formula  method  remark  work of separation [J/m^2]
InP(110) [F-43m] on a Ba3P4(010) [Fdd2] substrate, lattice match 2  ML-r2SCAN+rVV10  this method failed a lab check  0.75
HfRu(100) [Pm-3m] on a NiSi2(111) [Fm-3m] substrate  ML-r2SCAN+rVV10  this method failed a lab check  4.24